{"formula": "Hf3Te2Se2S2", "sg": "P-1", "xc": "ML-r²SCAN", "shear modulus G [GPa]": 17.5}
{"formula": "Pa2VSe2S4", "sg": "P422", "xc": "ML-r²SCAN+rVV10", "shear modulus G [GPa]": 32.5}
{"formula": "Li4CuAl4Sn3", "sg": "P-43m", "xc": "ML-r²SCAN", "shear modulus G [GPa]": 35.9}
{"formula": "NaVO4", "sg": "I4_1/a", "xc": "ML-r²SCAN", "shear modulus G [GPa]": 20.3}
{"formula": "Co3ZnAl4", "sg": "P4/mmm", "xc": "ML-r²SCAN", "shear modulus G [GPa]": 95}
{"formula": "YMg5Sn6", "sg": "C2/m", "xc": "ML-r²SCAN", "shear modulus G [GPa]": 13.6}
{"formula": "Cs4Ba3MgS2O12", "sg": "Cmc2_1", "xc": "ML-r²SCAN", "shear modulus G [GPa]": 14.7}
{"formula": "YbTe3O8", "sg": "P-1", "xc": "ML-r²SCAN", "shear modulus G [GPa]": 33.2}